trigonal nickel dioxide (space group P$\bar{3}$m1, #164), N$_\text{O}$ center by ML-HSE06 (remark: further charges may be stable) -> acceptor level (0/−) above E$_{v}$ 1.55 eV
tetragonal ordered Ba$_{0.75}$Ca$_{0.25}$Ag (space group P4mm, #99) by ML-r2SCAN -> formation energy from the elements -0.22 eV per atom
amorphous Ta57S43 oxide by ML-r2SCAN+rVV10 (remark: a learned potential made the glass) -> elastic modulus (E) 67 GPa
film of Ca$_{3}$Au on AlGaN$_{2}$(000$\bar{1}$) by ML-r2SCAN -> energy per unit interface area 0.72 J/m2
orthorhombic OS$_{4}$ (space group Cmc2$_{1}$, #36) by ML-HSEsol -> low-frequency dielectric constant 4.64
Be3N2 (space group R-3c), Ga on Be's site by an ML model of the study of a defect (r2SCAN, against HSE06's band edges) (remark: further charges may be stable) -> formation energy of the defect with the Fermi level at mid-gap, under growth conditions that favour it 2.17 eV
trigonal GaAl$_{8}$N$_{9}$ (02$\bar{2}$1) surface (space group P3m1, #156), from the bulk band edges by ML-HSE06 -> valence band maximum below the vacuum level 6.56 eV
amorphous As30S55Te15 by ML-r2SCAN with HSE06's shift (remark: a learned potential made the glass; this method failed a lab check) -> estimated Tauc band gap 1.43 eV
Tl3Ta on amorphous ZrO2 by ML-r2SCAN (remark: a learned potential made the glass; this method failed a lab check) -> EWF 3.95 eV
tetragonal NiCu$_{2}$V$_{2}$O$_{8}$ (space group I$\bar{4}$2d, #122) by ML-r2SCAN and HSE06 -> low-frequency dielectric constant 10.4
non-crystalline Si$_{0.53}$Mg$_{0.32}$Sc$_{0.15}$O$_{1.089}$N$_{0.344}$ by ML-r2SCAN (remark: a learned potential made the glass) -> energy of formation -2.55 eV per atom
Sr2InSbO6 (space group Fm-3m), (110) surface, from the bulk band edges by ML-r2SCAN -> valence band maximum below the vacuum level 6.75 eV
bismuth(0001)–PdCoO$_{2}$(01$\bar{1}$1) interface by ML-r2SCAN+rVV10 (remark: this method failed a lab check) -> interface separation energy 1.10 J/m2
Fd$\bar{3}$m cobalt aluminate (100)/F$\bar{4}$3m aluminum arsenide (110) interface by ML-r2SCAN+rVV10 (remark: this method failed a lab check) -> work of separation per unit area 2.19 J/m2
trigonal YMg$_{2}$Rh$_{3}$ (0001) surface (space group P$\bar{3}$m1, #164) by ML-r2SCAN -> workfunction 3.89 eV
monoclinic Ba$_{3}$P$_{2}$Se$_{8}$ (space group P2$_{1}$/c, #14), vanadium at the selenium position, in the growth regime where the defect forms most readily by ML-r2SCAN+rVV10 with HSE06 band edges (remark: further charges may be stable) -> formation energy for E$_{F}$ in the middle of the band gap 3.64 eV
orthorhombic C$_{4}$H$_{2}$O$_{3}$ (space group P2$_{1}$2$_{1}$2$_{1}$, #19), oxygen vacancy diffusion, ion charge: -2, path: the easiest by ML-r2SCAN on a learned potential's paths -> migration barrier 0.80 eV
Zr3Al4Fe9NiIrPd (space group Pmmm) by ML-r2SCAN -> K$_{0}$ 147 GPa
amorphous SiO$_{2}$/HfO$_{2}$ stack with an oxide layer whose cations are 50% indium and 50% europium by ML-r2SCAN (remark: a learned potential made the glass; this method failed a lab check; the HfO2 is largely crystalline) -> threshold voltage shift -0.296 V
orthorhombic barium hydrosulfide (space group Pnnm, #58) by ML-HSE06 -> estimated band gap 4.31 eV
triclinic ordered Hf$_{0.5}$Ti$_{0.5}$O$_{2}$ (space group P$\bar{1}$, #2), vanadium at the hafnium position by ML-HSE06 (remark: further charges may be stable) -> donor level (+/0) above E$_{v}$ 1.87 eV
monoclinic CoRuP$_{4}$ (space group P2/m, #10) by ML-r2SCAN -> plasma energy 2.52 eV
monoclinic Y$_{4}$Ni$_{2}$InSi$_{4}$ (001) surface (space group C2/m, #12) by ML-r2SCAN -> E$_{surf}$ 1.22 J/m2
orthorhombic B$_{4}$As$_{3}$P (space group Pmm2, #25), neutral V$_\text{As}$ center, As-rich conditions by ML-r2SCAN+rVV10 -> E$_{form}$ 4.86 eV